# Predictions of a model fitted to DFT for materials that may not exist (not first-principles results)

compound	space group	functional	elastic stiffness C44 [GPa]
orthorhombic Na$_3$POSe$_3$	#36	ML-r²SCAN	10.6
Y2HfNiCu2Al3	Amm2	ML-r²SCAN	54.0
trigonal ScH$_3$	#165	ML-r²SCAN	53.2
cubic Cu$_3$ZnCo$_4$O$_{12}$	#204	ML-r²SCAN+U	91.1
rhombohedral CeMnZn$_4$FeSn$_2$	#166	ML-r²SCAN	33.3
monoclinic K$_2$Na$_3$P$_3$O$_{10}$	#15	ML-r²SCAN	23.6
orthorhombic Mn$_2$Ni$_3$Zn$_3$	#47	ML-r²SCAN	104.8
tetragonal SrMnSi	#129	ML-r²SCAN	33.0
rhombohedral Cu$_2$In$_3$Sn	#160	ML-r²SCAN	27.4
EuRu3C	Pm-3m	ML-r²SCAN	104.9
rhombohedral BaSrAsFeO$_6$	#146	ML-r²SCAN	85.7
hexagonal V$_3$FeAl$_3$Si$_2$	#189	ML-r²SCAN	109.1
tetragonal K$_3$(TeO$_4$)F	#140	ML-r²SCAN	16.6
triclinic La$_2$Cu$_3$SeGa$_4$	#2	ML-r²SCAN	48.9
monoclinic Ni$_5$Bi$_2$	#12	ML-r²SCAN	38.9
triclinic Be$_{12}$O$_{13}$	#1	ML-r²SCAN+U	151.2
tetragonal Fr$_2$CaBr$_4$	#139	ML-r²SCAN+rVV10	5.3
orthorhombic Sc$_5$V$_4$Ir$_5$PdW	#65	ML-r²SCAN	87.7
tetragonal NiIr$_2$InGa	#123	ML-r²SCAN	69.2
trigonal Hf$_3$As$_2$Se$_9$	#157	ML-r²SCAN	11.7
Mo3TaAl2C2	P3m1	ML-r²SCAN	152.6
monoclinic NaFe$_7$O$_{11}$	#5	ML-r²SCAN	67.0
cubic BeGeF$_6$	#225	ML-r²SCAN	30.9
cubic SrCaCu$_4$	#216	ML-r²SCAN	25.4
La5YPd6	Immm	ML-r²SCAN	18.0
Zr5Ga3	P63/mcm	ML-r²SCAN	68.2
rhombohedral InGaF$_6$	#148	ML-r²SCAN	55.4
trigonal Ce$_6$Hf$_{10}$VRh$_6$O$_{13}$	#162	ML-r²SCAN	70.1
ScSe3	P21/m	ML-r²SCAN+rVV10	12.1
monoclinic U$_3$Ge$_3$Br$_2$	#12	ML-r²SCAN+rVV10	33.2
hexagonal Nb$_6$MnSb$_2$	#189	ML-r²SCAN	75.6
trigonal Pd$_2$Pt$_3$Ge	#164	ML-r²SCAN	32.4